At the ML-r2SCAN+rVV10 with HSE06 band edges level, Ga(010) on top of LaGaO3(010) (orthorhombic perovskite structure) shows an electron injection barrier of 2.32 eV. At the ML-r2SCAN+rVV10 with HSE06 band edges level, Pt(111) on top of LiNbO3(11−20) (lithium niobate structure) shows an electron injection barrier of 1.52 eV. At the ML-r2SCAN+rVV10 with HSE06 band edges level, Cd(0001) on top of HfO2(110) (polar orthorhombic hafnia structure) shows an electron injection barrier of 2.49 eV. At the ML-r2SCAN+rVV10 with HSE06 band edges level, NiAl(110) on top of LiTaO3(10−10) (lithium niobate structure) shows an electron injection barrier of 1.10 eV. According to ML-r2SCAN+rVV10 with HSE06 band edges, CuPd(110) on LiYF4(112) (scheelite structure) has an electron injection barrier of 4.50 eV. According to ML-r2SCAN+rVV10 with HSE06 band edges, Cu3Au(111) on top of Si2N2O(010) (sinoite structure) has an electron injection barrier of 4.37 eV. At the ML-r2SCAN+rVV10 with HSE06 band edges level, Re(0001) on top of Si3N4(0001) (α-silicon nitride structure) shows an electron injection barrier of 3.95 eV. According to ML-r2SCAN+rVV10 with HSE06 band edges, Os(0001) on PbO(001) (litharge structure) has an electron injection barrier of 0.68 eV.